Surrogate-model predictions

compound; symmetry; case; functional; result
4H-SiC; -; Ni_C bound to a nearest-neighbour C vacancy [0]; surrogate r2SCAN; migration barrier 3.76 eV
o-HfO2; Pca21; Re on the Hf site beside N substituting for O; ML-estimated HSE06; binding energy (positive if they attract) (N_O(-1) + Re_Hf(+1) → N_O–Re_Hf(0)) 0.73 eV